Calculated results with some random noise added

When V_O-mediated S_O diffusion in ZrO2 (zirconia) [P2_1/c, monoclinic] (monoclinic, neutral charge state) is calculated with approximate r2SCAN meta-GGA (remark: In HSE06, in the smaller cell, the end of a hop relaxed to below the form that HSE06's barrier counts from, so that barrier may be too low by about 0.1 eV), the migration barrier E_m in the [0 1 0] direction is 2.38 eV.

When interstitial Ti (Ti_i) diffusion in HfZrO4 (HZO) [Pc, monoclinic] (ordered ferroelectric, 4+ charge state) is calculated with approximate r2SCAN meta-GGA (remark: The lowest form's or the saddle's largest moves, in the smaller cell and then in HSE06, add up to over 0.8 Å, so HSE06's value is less sure), the migration barrier E_m in the [1 0 0] direction is 3.16 eV.